Surrogate-model predictions

P4_2/n Nb3Si (100)/Pnna GeAsSe (001) stack by surrogate r2SCAN+rVV10 (remark: this method failed a lab check: work of separation) -> work of separation 2.12 J/m2
Re(0001) on Li2O(110) (antifluorite structure) by surrogate r2SCAN+rVV10 (remark: this method failed a lab check: a work of adhesion's change between two substrates) -> work of separation 1.43 J/m2
P4_2/mnm MoO2 (100)/Pbam Ru5Si3 (010) stack by surrogate r2SCAN+rVV10 -> work of separation 1.5 J/m2
P2_1/c Co2Al9 (001)/P-3m1 PtS2 (0001) stack by surrogate r2SCAN+rVV10 (remark: this method failed a lab check: work of separation) -> work of separation 1.23 J/m2
P-3m1 Ba3MgNb2O9 (0001)/Pnma LaGaO3 (110) stack by surrogate r2SCAN+rVV10 -> work of separation 1.87 J/m2
P6_3/mmc WS2 (0001)/I4/mcm TlInTe2 (100) stack by surrogate r2SCAN+rVV10 -> work of separation 0.2 J/m2
P4/mmm MnIr (112)/P2_13 RuSi (110) stack by surrogate r2SCAN+rVV10 (remark: this method failed a lab check: work of separation) -> work of separation 4.25 J/m2
P6_3/mmc Os (10-11)/Fm-3m TiC (100) stack by surrogate r2SCAN+rVV10 -> work of separation 4.14 J/m2
I4/mmm Ca4As2O(101) on Fd-3m Ge(111) by surrogate r2SCAN+rVV10 -> work of separation 1.26 J/m2
I4/m Nb5Se4 (100)/Pm-3m KZnF3 (110) stack by surrogate r2SCAN+rVV10 (remark: this method failed a lab check: work of separation) -> work of separation 0.44 J/m2
P4132 Ta3Al2C(110) on P6/mmm NbAu2(10-10) by surrogate r2SCAN+rVV10 -> work of separation 4.73 J/m2
Fm-3m HoAs (100)/Fm-3m Rb2O (111) stack by surrogate r2SCAN+rVV10 (remark: this method failed a lab check: work of separation) -> work of separation 0.38 J/m2
P4/mmm BaNb4O6(100) on Pnma SrNbO3(010) by surrogate r2SCAN+rVV10 -> work of separation 3.73 J/m2
Cmcm ScGe (001)/P-3m1 La2O2S (0001) stack by surrogate r2SCAN+rVV10 (remark: this method failed a lab check: work of separation) -> work of separation 1.31 J/m2
I4/mcm V5Si3(110) on Fm-3m ThN(110) by surrogate r2SCAN+rVV10 -> work of separation 2.6 J/m2
P2_13 PdGa (111)/Pnma PtSi (100) stack by surrogate r2SCAN+rVV10 -> work of separation 3.24 J/m2
F-43m TiNiSn (110)/Pnma Sr3GeO (100) stack by surrogate r2SCAN+rVV10 -> work of separation 1.52 J/m2
P4_2/mnm TiO2 (100)/R-3m Ba2PCl (10-14) stack by surrogate r2SCAN+rVV10 -> work of separation 0.93 J/m2
P-62m TaN (10-11)/P6_3/mcm Ta5N6 (10-10) stack by surrogate r2SCAN+rVV10 -> work of separation 3.9 J/m2
I4_1md NbAs (001)/R-3 NiTiO3 (10-11) stack by surrogate r2SCAN+rVV10 (remark: this method failed a lab check: work of separation) -> work of separation 2.45 J/m2
Cmcm Pd3Te2 (010)/Fm-3m ScAs (100) stack by surrogate r2SCAN+rVV10 -> work of separation 1.55 J/m2
Zr(0001) on MgTiO3(10−14) (ilmenite structure) by surrogate r2SCAN+rVV10 (remark: this method failed a lab check: a work of adhesion's change between two substrates) -> work of separation 2.06 J/m2
P6_3/mmc Ti2InN (0001)/P4/mmm MnPt (110) stack by surrogate r2SCAN+rVV10 -> work of separation 4.57 J/m2
P6_3/mmc CaIn2P2 (0001)/P2/c ZnWO4 (010) stack by surrogate r2SCAN+rVV10 -> work of separation 1.01 J/m2